Estimates for ideal, clean interfaces

Im-3m K(100) on I41/amd In2S3(001) by ML-estimated r2SCAN+rVV10 (remark: this method failed a lab check: work of separation) => work of separation per unit area 1.14 J m-2
I4/mcm Fe2B(001) on Fm-3m Co(111) by ML-estimated r2SCAN+rVV10 => work of separation per unit area 4.93 J m-2
Pm-3m ZrRu(110) on P4/mmm BaNb4O6(001) by ML-estimated r2SCAN+rVV10 => work of separation per unit area 1.99 J m-2
Fm-3m VN(100) on Fm-3m VH2(111) by ML-estimated r2SCAN+rVV10 => work of separation per unit area 1.86 J m-2
hexagonal Nb2AlC(0001) grown on orthorhombic CsS(011) by ML-estimated r2SCAN+rVV10 (remark: this method failed a lab check: work of separation) => work of separation per unit area 2.18 J m-2
hexagonal C(0001) grown on rhombohedral PdCoO2(01-12) by ML-estimated r2SCAN+rVV10 => work of separation per unit area 0.41 J m-2
cubic Au(111) grown on orthorhombic Ni2Ge(001) by ML-estimated r2SCAN+rVV10 => work of separation per unit area 2.78 J m-2
orthorhombic MoO3(100) grown on cubic KMgH3(110) by ML-estimated r2SCAN+rVV10 => work of separation per unit area 0.57 J m-2
cubic Pt(111) grown on monoclinic Pt6Si5(001) by ML-estimated r2SCAN+rVV10 => work of separation per unit area 4.09 J m-2
trigonal Cs2PtC2(10-10) grown on TiO2(112) (I41/amd) by ML-estimated r2SCAN+rVV10 => work of separation per unit area 0.46 J m-2
Re(0001)/MnP-type PtSi(210) by ML-estimated r2SCAN+rVV10 (remark: this method has passed no lab check, and failed one on pairs that react) => interface separation energy 3.31 J m-2
hexagonal BaAg5(10-10) grown on cubic LaSe(100) by ML-estimated r2SCAN+rVV10 => work of separation per unit area 1.06 J m-2
rhombohedral Ni3S2(10-11) grown on tetragonal ZrSiO4(110) by ML-estimated r2SCAN+rVV10 (remark: this method failed a lab check: work of separation) => work of separation per unit area 0.54 J m-2
cubic TaN(100) grown on tetragonal MgF2(110) by ML-estimated r2SCAN+rVV10 (remark: this method failed a lab check: work of separation) => work of separation per unit area 1.15 J m-2
Fm-3m TaC(100) on P42/m PdS(001) by ML-estimated r2SCAN+rVV10 (remark: this method failed a lab check: work of separation) => work of separation per unit area 1.83 J m-2
orthorhombic RuB2(001) grown on 4H SiC(11-20) by ML-estimated r2SCAN+rVV10 (remark: this method failed a lab check: work of separation) => work of separation per unit area 2.99 J m-2
P6/mmm NbB2(0001) on P4/nmm TaMoN(001) by ML-estimated r2SCAN+rVV10 => work of separation per unit area 3.12 J m-2
Zn(0001)/rutile-type IrO2(101) by ML-estimated r2SCAN+rVV10 (remark: this method has passed no lab check, and failed one on pairs that react) => interface separation energy 2.16 J m-2
cubic ZrB12(100) grown on tetragonal NiSi3P4(100) by ML-estimated r2SCAN+rVV10 (remark: this method failed a lab check: work of separation) => work of separation per unit area 2.42 J m-2
cubic HoTe(100) grown on hexagonal YGa2(10-11) by ML-estimated r2SCAN+rVV10 => work of separation per unit area 1.24 J m-2
cubic Al(111) grown on rhombohedral Bi2Te3(0001) by ML-estimated r2SCAN+rVV10 (remark: this method failed a lab check: work of separation) => work of separation per unit area 0.49 J m-2
P-3m1 Sc2C(0001) on I41/a SrMoO4(001) by ML-estimated r2SCAN+rVV10 (remark: this method failed a lab check: work of separation) => work of separation per unit area 2.16 J m-2
cubic TmAu(110) grown on orthorhombic BaPdS2(110) by ML-estimated r2SCAN+rVV10 (remark: this method failed a lab check: work of separation) => work of separation per unit area 1.73 J m-2
cubic ScRh3(111) grown on cubic Li2O(111) by ML-estimated r2SCAN+rVV10 (remark: this method failed a lab check: work of separation) => work of separation per unit area 1.02 J m-2